- ZnO–Ga2O3–SnO2–In2O3 glass (74.9 mol% ZnO, 8.9 mol% Ga2O3, 13.4 mol% SnO2, 2.8 mol% In2O3): ML-r2SCAN+rVV10 (remark: a learned potential made the glass) formation energy -1.68 eV/atom
- amorphous Si53Na27K20 oxide: ML-r2SCAN+rVV10 (remark: a learned potential made the glass) formation energy -2.71 eV/atom
- HfO2–La2O3–Al2O3–TeO2 glass (49.7 mol% HfO2, 15.7 mol% La2O3, 15 mol% Al2O3, 19.6 mol% TeO2): ML-r2SCAN+rVV10 (remark: a learned potential made the glass) formation energy -3.22 eV/atom
- Si0.88Al0.12O1.07N0.58 glass: ML-r2SCAN+rVV10 (remark: a learned potential made the glass) formation energy -2.22 eV/atom
- Si0.72Al0.15B0.13O0.61N0.84 glass: ML-r2SCAN+rVV10 (remark: a learned potential made the glass) formation energy -1.77 eV/atom
- Sr0.61Zr0.39O0.42N0.65 glass: ML-r2SCAN+rVV10 (remark: a learned potential made the glass) formation energy -2.09 eV/atom
- amorphous Zr73Mg27 oxynitride with 18% N: ML-r2SCAN+rVV10 (remark: a learned potential made the glass) formation energy -3.11 eV/atom
- Fe67Zr16Si17 glass (at.%): ML-r²SCAN (remark: a learned potential made the glass) formation energy -0.12 eV/atom